This document contains no calculations or measurements, only machine-learned estimates of what each named method would give. Some random noise has been added.

With exchange and correlation described by ML-HSE06, the binding energy (cost of moving the two defects far apart, all species neutral) for Pd substituting for Si with substitutional Pt on the Ge site as its nearest neighbour in SiGe, ordered as zinc blende (the real alloy is random) is 0.73 eV.
Modelling substitutional Sb and the Ru interstitial on neighbouring sites in germanium (remark: all defects neutral) with ML-HSE06, one finds that the pairwise binding energy is 0.64 eV.
For reference, the ML-HSE06 neutral complex binding energy for vanadium at a site normally held by Si next to interstitial Zr in SiGe, ordered as zinc blende (the real alloy is random) is 2.0 eV.
Next is a pair of adjacent defects in germanium comprising the Zn_Ge substitutional defect and an extra Cl atom between lattice sites, where ML-HSE06 puts the defect binding energy (pair and separate parts all uncharged, positive means bound) at about 1.2 eV.
Property: interstitial-to-cluster binding energy; system: an extra Ta atom between lattice sites added to a dopant-vacancy complex of composition ZnV in Ge (Fd-3m) (remark: all defects neutral); ML-HSE06 value: 2.95 eV.
According to ML-HSE06, the vacancy-dopant cluster binding energy (amount by which the neutral cluster lies below all its isolated neutral parts) for a monovacancy with one Al and three B substituted in its first shell in Si equals 3.0 eV.
For a system consisting of an interstitial Pt atom and a substitutional As atom side by side in Ge, the ML-HSE06 binding energy (neutral pair relative to its separate neutral parts, positive if bound) is about 0.3 eV.
Result for a vacancy with two Zn and two B on neighbouring lattice sites in silicon (remark: all defects neutral), ML-HSE06 level, total vacancy-dopant binding energy: about 4.5 eV.
For a defect pair in SiGe, ordered as zinc blende (the real alloy is random) with an interstitial Nb atom next to one In atom in place of a host Si atom, ML-HSE06 gives the neutral-pair binding energy (positive when the pair is more stable than its separate neutral parts) as 1.22 eV.
System: an extra W atom between lattice sites paired with the Cr_i defect at nearest-neighbour distance in Ge; functional: ML-HSE06; defect binding energy (pair and separate parts all uncharged, positive means bound): 1.70 eV.
With exchange and correlation described by ML-HSE06, the total binding energy (fully separated minus clustered, neutral charge states throughout) for a vacant site bordered by three S and one Sb in substitutional positions in silicon is about 9.61 eV.
For reference, the ML-HSE06 binding energy (energy released when two neutral defects form a neutral pair) for Ta occupying one Ge site immediately neighbouring interstitial Na in Ge is about 1.0 eV.
Q: What is the ML-HSE06 defect-pair binding energy for one Nb atom in an interstitial position as a nearest neighbour of the Hf_i defect in Si (Fd-3m) (remark: all defects neutral)? A: 1.89 eV.
As for a defect pair in SiGe, ordered as zinc blende (the real alloy is random) with substitutional H on the Si site next to substitutional Sn on the Si site, the defect-pair binding energy (all species neutral, positive for attraction) with ML-HSE06 comes out at about 0.5 eV.
In ML-HSE06, the attachment energy (one extra neutral interstitial joining a neutral cluster, positive if bound) associated with interstitial O trapped by the dopant-decorated vacancy PV in germanium is 1.8 eV.
Turning to an interstitial Au atom held at a vacant site bordered by one As in substitutional positions in germanium, the ML-HSE06 neutral-interstitial binding energy amounts to 4.1 eV.
This section concerns Cd at a site normally held by Si next to Se at a site normally held by Ge in SiGe, whose neutral-state binding energy in ML-HSE06 is 2.30 eV.
